Estimated by a model fitted to DFT

1. SrPd2(100)/bcc W(111) interface: surrogate r²SCAN+rVV10 interfacial work of separation 3.25 J m-2
2. LaB6(111)/BaZnOS(110) interface: surrogate r²SCAN+rVV10 (remark: this method failed a lab check: work of separation) interfacial work of separation 1.23 J m-2
3. TiB(101)/TaIrTe4(001) interface: surrogate r²SCAN+rVV10 interfacial work of separation 2.04 J m-2
4. NiTe2(0001)/Rh2P(111) interface: surrogate r²SCAN+rVV10 interfacial work of separation 1.79 J m-2
5. Nb2AlC(0001)/Ca3BN3(110) interface: surrogate r²SCAN+rVV10 (remark: this method failed a lab check: work of separation) interfacial work of separation 2.23 J m-2
6. MoSi2(110)/MgB4(001) interface: surrogate r²SCAN+rVV10 (remark: this method failed a lab check: work of separation) interfacial work of separation 2.92 J m-2
7. Fm-3m Ir(100) on P-4m2 InGaAs2(001) [zincblende (100)]: surrogate r²SCAN+rVV10 (remark: this method failed a lab check: work of separation) interfacial work of separation 3.28 J m-2
8. Nb5Te4(110)/hexagonal Si3N4(10-10) interface: surrogate r²SCAN+rVV10 (remark: this method failed a lab check: work of separation) interfacial work of separation 1.07 J m-2
9. Pt2Si(112)/C-type Pr2O3(110) interface: surrogate r²SCAN+rVV10 (remark: this method failed a lab check: work of separation) interfacial work of separation 1.75 J m-2
10. Pd(110)/LaCuO3(10-14) interface: surrogate r²SCAN+rVV10 interfacial work of separation 2.24 J m-2
11. Pm-3m YPt3(111) on P-62m Pt2Ge(11-21): surrogate r²SCAN+rVV10 interfacial work of separation 3.1 J m-2
12. Al(111)/ThN(111) interface: surrogate r²SCAN+rVV10 interfacial work of separation 2.86 J m-2
13. Fm-3m Co2FeAl(100) on Fm-3m Co(110): surrogate r²SCAN+rVV10 interfacial work of separation 3.98 J m-2
14. Fd-3m YRh2(111) on R-3m Ge4As2Te7(0001): surrogate r²SCAN+rVV10 (remark: this method failed a lab check: work of separation) interfacial work of separation 2.06 J m-2
15. TiSi2(001) (Cmcm)/TiAl3(001) interface: surrogate r²SCAN+rVV10 interfacial work of separation 3.14 J m-2
16. Pbcn V2C(111) on P4/mmm NbIr(101): surrogate r²SCAN+rVV10 interfacial work of separation 4.35 J m-2
17. W2C(111)/InBi(001) interface: surrogate r²SCAN+rVV10 interfacial work of separation 2.31 J m-2
18. P4/nmm TaMoN(001) on Pnma PdGe(111): surrogate r²SCAN+rVV10 interfacial work of separation 1.65 J m-2
19. SrMg(100)/CuAu3(110) interface: surrogate r²SCAN+rVV10 interfacial work of separation 2.97 J m-2
20. MgB2(10-10)/HfN(100) interface: surrogate r²SCAN+rVV10 interfacial work of separation 3.39 J m-2
21. TiAl3(001)/TlBiS2(10-14) interface: surrogate r²SCAN+rVV10 (remark: this method failed a lab check: work of separation) interfacial work of separation 2.14 J m-2
22. Ag(111)/Cu2SiS3(010) interface: surrogate r²SCAN+rVV10 (remark: this method failed a lab check: work of separation) interfacial work of separation 1 J m-2
23. I4/mcm TiSb2(110) on Pmmn Ag3Sn(001): surrogate r²SCAN+rVV10 interfacial work of separation 1.8 J m-2
24. Ta(110)/BaPd(111) interface: surrogate r²SCAN+rVV10 interfacial work of separation 2.4 J m-2
25. Ca(111)/V2AlC(10-10) interface: surrogate r²SCAN+rVV10 interfacial work of separation 1.77 J m-2
26. cubic PbTiO3(100)/hexagonal MoS2(0001) interface: surrogate r²SCAN+rVV10 interfacial work of separation 0.78 J m-2
27. Co2Si(001)/LaPb3(100) interface: surrogate r²SCAN+rVV10 interfacial work of separation 2.31 J m-2
28. Fe(110)/Ti-terminated orthorhombic perovskite-structured CaTiO3(010): surrogate r²SCAN+rVV10 (remark: this method failed a lab check: a work of adhesion's change between two substrates) interfacial work of separation 2.02 J m-2
29. Al(111)/SnSe2(0001) interface: surrogate r²SCAN+rVV10 (remark: this method failed a lab check: work of separation) interfacial work of separation 1.37 J m-2
30. VB(010)/HfSiO4(110) interface: surrogate r²SCAN+rVV10 (remark: this method failed a lab check: work of separation) interfacial work of separation 1.97 J m-2
31. HfB2(10-11)/Nb2GaC(0001) interface: surrogate r²SCAN+rVV10 interfacial work of separation 4.71 J m-2
32. SnSb2Te4(0001)/RbPrSe2(0001) interface: surrogate r²SCAN+rVV10 interfacial work of separation 0.35 J m-2